ML-r2SCAN on a learned potential's paths predicts that Ba vacancy migration in BaSr<sub>3</sub>Si<sub>5</sub>O<sub>14</sub> [R-3c] (ion charge: 2, path: the easiest) has an E<sub>m</sub> of 1.60 eV.

ML-HSE06 on a learned potential's paths gives Cd vacancy migration in CdInCo<sub>6</sub>SbS<sub>10</sub> [P42<sub>1</sub>2] (ion charge: 2, path: the easiest) an E<sub>m</sub> of 0.88 eV.